{"compound": "SrBaAg4", "space_group": "Immm", "method": "ML-r2SCAN", "plasma energy [eV]": 4.20}
{"compound": "IrNiPt2Zn2Zr2", "space_group": "I-43m", "method": "ML-r2SCAN", "plasma energy [eV]": 3.95}